Surrogate-model predictions for known or invented materials (not calculations)

Sr₂B₂O₅ (P-1) by ML-r2SCAN -> energy distance from the lowest conduction band to the next 1.17 eV
Cu₂ZnSiS₄ (P-1) by ML-r2SCAN -> energy distance from the lowest conduction band to the next 0.48 eV